Estimates for ideal, clean interfaces

trigonal Sb2Te(0001)/orthorhombic ScGe(001) interface by ML-r2SCAN+rVV10 => work of separation 0.84 J/m²
TaN(10-10) [P-62m]/cubic ZnRh2O4(111) interface by ML-r2SCAN+rVV10 (remark: this method failed a lab check: work of separation) => work of separation 4.21 J/m²
Cmcm Sr2Ta2O7(010) on P-43m Cu3TaTe4(100) by ML-r2SCAN+rVV10 => work of separation 0.54 J/m²
hexagonal BaAg5(10-10)/hexagonal Li3P(0001) interface by ML-r2SCAN+rVV10 (remark: this method failed a lab check: work of separation) => work of separation 0.9 J/m²
rhombohedral Al2O3(0001)/tetragonal InGaAs2(100) [zincblende (110)] interface by ML-r2SCAN+rVV10 => work of separation 0.82 J/m²
hexagonal TlInS2(10-12)/cubic TlBr(110) interface by ML-r2SCAN+rVV10 => work of separation 0.43 J/m²
cubic BAs(111)B/rhombohedral YOF(0001) interface by ML-r2SCAN+rVV10 => work of separation 0.71 J/m²
monoclinic Cu6Sn5(001)/cubic TiN(100) interface by ML-r2SCAN+rVV10 => work of separation 1.18 J/m²
cubic Cu(111)/cubic V3Sb(111) interface by ML-r2SCAN+rVV10 => work of separation 3.08 J/m²
tetragonal TaRu(101)/cubic Rh2P(100) interface by ML-r2SCAN+rVV10 => work of separation 5.25 J/m²
cubic ThSe(100)/cubic TiIr3(100) interface by ML-r2SCAN+rVV10 => work of separation 3.45 J/m²
orthorhombic Cu2GeTe3(010)/tetragonal HfSiS(001) interface by ML-r2SCAN+rVV10 => work of separation 0.31 J/m²
orthorhombic InGaN2(100) [wurtzite (11-20)]/cubic ZnSe(110) interface by ML-r2SCAN+rVV10 => work of separation 0.72 J/m²
In(101)/NaTaO3(010) (orthorhombic perovskite type) interface by ML-r2SCAN+rVV10 (remark: this method failed a lab check: a work of adhesion's change between two substrates) => work of separation 0.51 J/m²
cubic NdCd(110)/cubic GaAs(110) interface by ML-r2SCAN+rVV10 (remark: this method failed a lab check: work of separation) => work of separation 1.89 J/m²
cubic LaMg(110)/tetragonal Fe2B(001) interface by ML-r2SCAN+rVV10 => work of separation 2.82 J/m²